Learned estimates of DFT results for real and hypothetical materials (not calculations)

[ML-r2SCAN] a-NiCoP (atomic ratio Ni:Co:P = 55:9:36) (remark: a learned potential made the glass): density = 7.02 g cm⁻³
[ML-r2SCAN+rVV10 with HSE06 band edges] P-31m SrSb2O6(11-20) on C2/c PrNbO4(22-1) (remark: 4f levels left out): band offset VBM(SrSb₂O₆) − VBM(PrNbO₄) = -0.82 eV
[ML-r2SCAN] NbFeAl (No. 63): ħω_p = 2.21 eV
[ML-r2SCAN+rVV10] RuAl₁₅Bi₈Sb₈ (No. 5): bulk elastic modulus = 52 GPa
[ML-HSE06 + spin-orbit coupling] interface of CdSe₀.₁₈₇₅Te₀.₈₁₂₅ with MgTe, strained to Cd₀.₅₆₂₅Mg₀.₄₃₇₅Te (001) (remark: this method failed a lab check): band offset VBM(CdSe₀.₁₈₇₅Te₀.₈₁₂₅) − VBM(MgTe) = 0.62 eV
[ML-r2SCAN] a-ZrO₂ with a W₃Y overlayer (remark: a learned potential made the glass): unrelaxed interfacial separation energy per unit area = 3.64 J m-2
[ML-r2SCAN+rVV10 with HSE06 band edges] TlBiS₂(0001) contacted by Au(111) (remark: this method failed a lab check): Ec − EF at the interface = 0.12 eV
[ML-r2SCAN] Cs₄Na₂YTl₂F₁₃ (No. 2): bulk elastic modulus = 33.5 GPa